formula	space group	functional	phonon-limited resistivity at 300 K [μΩ cm]
Ba8Sr16In7Fe	P-4m2	ML-PBEsol+SOC	152
Sb4Pd4SeS3	P213	ML-r2SCAN	65
Cr4Co8N9O3	P-62c	ML-r2SCAN	55
Mn5Fe3Co3Sb7	P4mm	ML-PBEsol+SOC	50
Hf2ZrBi	P21/m	ML-r2SCAN	62
W2MoAu2Si5	P4/nmm	ML-PBEsol+SOC	29
Pd2AuCa4	R-3m	ML-r2SCAN	15
La2GaW6N3O	P63/mmc	ML-r2SCAN	53